Machine-learning estimates, not calculations

With surrogate HSE06, we obtain for the (F_O + Re_Hf) complex in monoclinic hafnium(IV) oxide a pairing energy (neutral pair from neutral constituents, positive = bound) of 1.01 eV.
Calculations on the (Mo_Al + V_Al) complex in aluminium nitride with ML-HSE06 yield a pairing energy (neutral pair from neutral constituents, positive = bound) of 3.89 eV.
With surrogate HSE06, we obtain for La on Sn's site next to Sc on Sn's site in rutile SnO2 (space group P42/mnm) a pairing energy ((La_Sn-Sc_Sn)¹⁺ from La_Sn¹⁺ + Sc_Sn⁰, positive = bound) of 1.31 eV.
Calculations on the (C_Hf + La_Zr) complex in ordered Hf0.5Zr0.5O2 (space group No. 7) (ordered alloy phase) with ML-HSE06 yield a pairing energy ((C_Hf-La_Zr)⁵⁻ from C_Hf⁴⁻ + La_Zr¹⁻, positive = bound) of 0.26 eV.